Properties predicted by machine learning for materials that may not exist (not calculations).

[ML-r2SCAN] Al2ZnO [R-3m]: elastic shear modulus = 50 GPa
[ML-r2SCAN] triclinic BaMnSi2S6 [P1]: elastic shear modulus = 20 GPa
[ML-r2SCAN] orthorhombic RuPd4Ag [Pmmm]: elastic shear modulus = 62 GPa
[ML-r2SCAN] tetragonal Ba4Ag2Al [I4/mmm]: elastic shear modulus = 10 GPa
[ML-r2SCAN] tetragonal PtInGa [P4_2/nmc]: elastic shear modulus = 27 GPa
[ML-r2SCAN] hexagonal Y2Zr3Te4 [P-6m2]: elastic shear modulus = 48 GPa
[ML-r2SCAN] tetragonal MgGe3 [I4/mmm]: elastic shear modulus = 23 GPa
[ML-r2SCAN] orthorhombic Li4Ho3CdPO10 [Pnma]: elastic shear modulus = 61 GPa
[ML-r2SCAN] monoclinic TiRu2 [P2_1/m]: elastic shear modulus = 103 GPa
[ML-r2SCAN] orthorhombic KBa2Sb2MoO9 [Cmcm]: elastic shear modulus = 97 GPa
[ML-r2SCAN] Y3NiPdCuV3 [I4/mmm]: elastic shear modulus = 39 GPa
[ML-r2SCAN] tetragonal PrV6Ni12Sb12Pt8 [P4mm]: elastic shear modulus = 51 GPa